{"compound": "Ca6Y9Sn3Ge2Pd10", "space_group": "P-3m1", "method": "ML-r²SCAN", "Drude plasma energy ħΩ_p [eV]": 2.2}
{"compound": "Pd6Ca2SiB", "space_group": "C2/m", "method": "ML-r²SCAN", "Drude plasma energy ħΩ_p [eV]": 3.6}
{"compound": "Ga2Mg4Sr", "space_group": "Cmmm", "method": "ML-r²SCAN", "Drude plasma energy ħΩ_p [eV]": 5.5}
{"compound": "AlZn6CoSb3Pt5", "space_group": "I4/mmm", "method": "ML-r²SCAN", "Drude plasma energy ħΩ_p [eV]": 4.5}
{"compound": "Cu2Pd5V", "space_group": "I4/mmm", "method": "ML-r²SCAN", "Drude plasma energy ħΩ_p [eV]": 3.1}
{"compound": "AlCa6Si2", "space_group": "Immm", "method": "ML-r²SCAN", "Drude plasma energy ħΩ_p [eV]": 1.9}
{"compound": "Rh5In6Zn", "space_group": "Immm", "method": "ML-r²SCAN", "Drude plasma energy ħΩ_p [eV]": 4.4}
{"compound": "Sc4NiRh2Cu", "space_group": "R-3m", "method": "ML-r²SCAN", "Drude plasma energy ħΩ_p [eV]": 5.1}
{"compound": "AuAg6Mg5", "space_group": "P-42m", "method": "ML-r²SCAN", "Drude plasma energy ħΩ_p [eV]": 7.6}
{"compound": "Au4CuAl2Hf", "space_group": "R3", "method": "ML-r²SCAN", "Drude plasma energy ħΩ_p [eV]": 3.8}
{"compound": "BaCuInAl2", "space_group": "Imm2", "method": "ML-r²SCAN", "Drude plasma energy ħΩ_p [eV]": 4.8}
{"compound": "Sn3Cu19Sr3As4P3", "space_group": "I-4", "method": "ML-r²SCAN", "Drude plasma energy ħΩ_p [eV]": 2.6}
{"compound": "Ba3Si2", "space_group": "C2", "method": "ML-r2SCAN+rVV10, from the Fermi surface", "average Drude plasma frequency [eV]": 0.7}
{"compound": "Ca2Pd", "space_group": "Pnma", "method": "ML-r²SCAN", "Drude plasma energy ħΩ_p [eV]": 2.9}
{"compound": "Pd8ZnNbSc", "space_group": "I4/mmm", "method": "ML-r²SCAN", "Drude plasma energy ħΩ_p [eV]": 3.6}
{"compound": "Pt3Pd2Cu3Sr8", "space_group": "Pmn21", "method": "ML-r²SCAN", "Drude plasma energy ħΩ_p [eV]": 2.4}